Neural-network predictions (not first-principles results)

Within ML-r²SCAN, V$_{4}$GeO$_{3}$ in P6$_{3}$/mmc, hexagonal is found to have a bulk modulus B$_{0}$ of 152 GPa.
Within ML-HSE06, melt-quenched amorphous Si$_{0.88}$Sc$_{0.12}$O$_{1.39}$N$_{0.37}$ (remark: a learned potential made the glass) is found to have an estimated energy gap including band tails of 4.6 eV.
Within ML-r²SCAN, a-Co$_{52}$Fe$_{35}$Si$_{6}$B$_{7}$ (at.%) (remark: a learned potential made the glass; the modulus is about 15% above a fully relaxed glass's) is found to have an E of 161 GPa.
an amorphous Ta$_{0.9}$Si$_{0.1}$O$_{1.49}$N$_{0.64}$ gate dielectric on GaN was studied in ML-r²SCAN with hybrid band edges (remark: a learned potential made the glass; this method failed a lab check), where its conduction band offset (Ta$_{0.9}$Si$_{0.1}$O$_{1.49}$N$_{0.64}$ relative to GaN) equals 0.7 eV.